Output of a DFT surrogate for known or invented materials

When Sc2ZnAl (P4/mmm) is calculated with ML-DFT-r2SCAN, the shear modulus is 52 GPa.

We ran ML-DFT-r2SCAN on Cu₆NbSc (P4/mmm, No. 123) and found that its shear modulus is 46.6 GPa.

When the (001) surface of In₄BaO₇ (C2/c, No. 15) is calculated with ML-DFT-r2SCAN, the surface energy is 0.87 J/m2.

When a film of amorphous Ta₀.₆Si₀.₄O₂.₃ on 1L MoS₂ is calculated with ML-r2SCAN with hybrid band edges (remark: a learned potential made the glass; this method failed a lab check), the electron barrier is 1.33 eV.

When In(101) on GeO2(0001) (quartz structure) is calculated with ML-r2SCAN+rVV10 with HSE06 band edges, the electron barrier is 0.19 eV.

When a H vacancy in YBa₂HO₃ (P4/nmm, No. 129) is calculated with ML-DD-RSH-CAM (remark: further charges may be stable), the transition level above valence band (+1/0) is 4.06 eV.

We ran ML-r2SCAN+rVV10 on a film of Cu(001) on LaGaO₃(120) (remark: this method failed a lab check) and found that its work of separation is 1.22 J/m².

When the (103) surface of ZrSi2 (I4/mmm) is calculated with ML-DFT-r2SCAN, the work function is 4.16 eV.

We ran ML-DFT-r2SCAN on a crystalline Os gate on amorphous HfSiO₄ (remark: a learned potential made the glass) and found that its unrelaxed work of separation is 0.84 J/m².

When a film of Au(001) on LaAlO₃(101̄4) is calculated with ML-r2SCAN+rVV10 with HSE06 band edges, the electron barrier is 2.06 eV.

We ran ML-DFT-r2SCAN on Li3GeBO5 (P21/c) and found that its electronic permittivity by r2SCAN is 2.74.

When FeTlO₃ (Pnma, No. 62) is calculated with ML-DFT-r2SCAN, the electronic permittivity by r2SCAN is 7.87.

When K₄Er(P₃O₉)₂Br·3H₂O (P6₃/m, No. 176) is calculated with ML-DFT-r2SCAN, the bulk modulus is 31.0 GPa.

We ran ML-DFT-r2SCAN on the (101̄1) surface of Cu₃Rb₃P₂ (R3̄m, No. 166) (from the bulk band edges) and found that its ionization potential is 2.23 eV.

When Au₃Cu₄Ga₇Sr₂ (I4mm, No. 107) is calculated with ML-DFT-r2SCAN, the plasma frequency is 5.42 eV.

When a-SiAlON (30.3 at.% Si, 4.5 at.% Al, 60.6 at.% O and 4.6 at.% N) is calculated with an ML model of a learned potential, the density is 2.31 g/cm³.